Estimates only: a machine-learned model predicted what each named method would give, and no value below is a calculation or measurement. Some random noise has been added.

Question: For the Fe_Si-La_Ge complex in zinc-blende SiGe (alloy in an ordered configuration), what is the binding energy of the complex (neutral defects, > 0 is attractive) in ML-hybrid DFT (HSE06)? Answer: 1.62 eV.
We consider the Na_Ge-Nb_Ge associate in diamond-cubic Ge, for which the ML-hybrid DFT (HSE06) pairing energy (positive if bound) for neutral defects is about 2.3 eV.
Our ML-hybrid DFT (HSE06) estimate of the binding energy for neutral defects (energy cost of separating the pair) for a Fe interstitial complexed with a Sr dopant on a Ge site (Fe(i)–Sr(Ge)) in zincblende SiGe (F-43m, ordered alloy) is 2.50 eV.
The table lists the ML-hybrid DFT (HSE06) capture energy (drop in energy on adding one neutral interstitial to the neutral cluster) for a single zirconium interstitial held at a cluster of one P substituted next to a vacancy in Si-I as 3.5 eV.
Entry for the P–Cu complex (P$_\text{Si}$–Cu$_\text{i}$) in Si: ML-hybrid DFT (HSE06) binding energy of the complex (energy cost of separating the pair) for neutral pair from neutral constituents = about 0.0 eV.
When the Cu–Sc complex (Cu(i)–Sc(Si)) in diamond cubic Si is treated with ML-hybrid DFT (HSE06), the binding energy (positive if they attract) (between neutral defects) is 2.74 eV.
Using ML-hybrid DFT (HSE06), we find that the pairing energy for neutral defects (isolated defects minus complex) for As on Si's site next to N on Ge's site in zinc-blende SiGe (F-43m, an ordered alloy) is 1.6 eV.
ML-hybrid DFT (HSE06) puts the association energy (neutral pair from neutral constituents, isolated defects minus complex) for Bi on Si's site next to Zn on Si's site in zinc-blende SiGe (F-43m, an ordered alloy) at 1.3 eV.
Estimated E_bind (positive = bound) for neutral pair from neutral constituents for the Ru_Ge–Zr_Ge center in diamond-cubic germanium (ML-hybrid DFT (HSE06)): about 1.6 eV.
According to ML-hybrid DFT (HSE06), the attachment energy (one extra neutral interstitial joining a neutral cluster, positive if bound) for a dopant-vacancy complex of composition N2V in diamond cubic Si (Fd-3m) after capturing a single boron interstitial equals 3.0 eV.
ML-hybrid DFT (HSE06) | a N_Si-Hf_i pair in zincblende SiGe (an ordered alloy) | binding energy for neutral pair from neutral constituents (isolated defects minus complex) | about 3.10 eV
For Pt on Si's site next to vanadium on Si's site in diamond cubic Si (Fd-3m), the E_b (neutral pair from neutral constituents, > 0 is attractive) expected from ML-hybrid DFT (HSE06) is 1.89 eV.
Result for interstitial S next to interstitial Zn in diamond-cubic Ge (Fd-3m), ML-hybrid DFT (HSE06) level, E_bind (neutral defects, isolated defects minus complex): 0.98 eV.
The ML-hybrid DFT (HSE06) functional places the Eb (neutral defects, > 0 is attractive) for the Y_Ge–Pt_i center in zinc-blende SiGe (atomically ordered alloy) at 3.1 eV.
For In on a lattice site next to Al at an interstitial site in α-Ge, we find the ML-hybrid DFT (HSE06) pairing energy (neutral defects, isolated defects minus complex) to be about 1.3 eV.
